Estimates, from a fitted model

GdPb (space group Pm-3m) exhibits an ML-estimated melting point of 1664 kelvin. A: ICl₀.₆F₂.₄ has an ML-estimated melting point of 353 K. Keep in mind that the ML-estimated melting point of KCu₂VS₄ is 1108 K. Sample: GdRu. Known ML-estimated melting temperature T_m: 1396 K.